crystal  symmetry  system  theory  predicted surface bandgap E_g [eV]
(100)-oriented LuIn(AsO4)2 surface  I-4m2, #119  -  ML-r²SCAN  3.02
(110)-oriented BiInAsP surface  I2_12_12_1, #24  -  ML-r²SCAN  0.39
(102)-oriented ordered Mg0.5Hg0.5Te surface  I-42d, #122  -  ML-r²SCAN+rVV10  1.19
(010)-oriented Ba2AlS6 surface  P2_1/c, #14  -  ML-r²SCAN+rVV10  1.63
(10-2)-oriented Mg(SrO3)2 surface  P2_1/c, #14  -  ML-r²SCAN  3.13
(010)-oriented SrMnO2Se surface  Cmcm, #63  -  ML-r²SCAN  0.35
(110)-oriented Sr3S2F2 surface  I2_13, #199  -  ML-r²SCAN  2.94
Sr2P2O7  C2/m  (11-1) surface  ML-r²SCAN  4.92
C5H5CoIn5O3  P-1  (001) surface  ML-r²SCAN+rVV10  0.91
(010)-oriented Mn5O2(AsO4)2 surface  P-1, #2  -  ML-r²SCAN  1.61
InScN2  Pna21  (110) surface  ML-r²SCAN  1.23
(001)-oriented Mg2OS surface  Pmmn, #59  -  ML-r²SCAN  3.47